# Properties predicted by machine learning for real and hypothetical materials

1. rock-salt PbPo (111) contacted by fcc Au (100): ML-r²SCAN+rVV10 with HSE06 band edges (remark: this method failed a lab check) electron barrier -0.16 eV
2. Ga1 Ge1 Zr4 (P4/mcc), (210) surface plane: ML-r²SCAN work function 3.87 eV
3. Ge4 Sr2 Zn1 (Pnma): ML-GGA-PBEsol shear modulus 31.5 GPa
4. Os on InAs(001): ML-r²SCAN interface energy 1.77 J/m²
5. interface of AlGaAs (Al content 18.75%) with SiGe (Ge content 37.5%) (substrate: GaSb(110)): ML-HSE06 + spin-orbit coupling (remark: this method failed a lab check) electron barrier from the first layer into the second -0.11 eV
6. NiSb2 on AlN(0001): ML-r²SCAN interface energy 2.13 J/m²
7. I8 In1 Sn3 (R-3m): ML-HSE predicted band gap 0.00 eV
8. KPt2Se3 (R-3m): ML-r²SCAN+rVV10 (remark: without LO-TO splitting) top optical phonon 233 cm⁻¹
9. kiddcreekite (Cu6SnWS8): ML-HSE06 with spin-orbit coupling predicted band gap 1.51 eV
10. amorphous Sb33As12Ge7Se48: ML-r²SCAN+rVV10 (remark: a learned potential made the glass) formation energy -0.11 eV/atom
11. RhSi/4H-SiC (000-1) contact: ML-r²SCAN interface energy 1.76 J/m²
12. interface of MgS with Si0.0625Ge0.8125Sn0.125 (substrate: GaAs(110)): ML-HSE06 + spin-orbit coupling (remark: this method failed a lab check) hole barrier from the first layer into the second -2.49 eV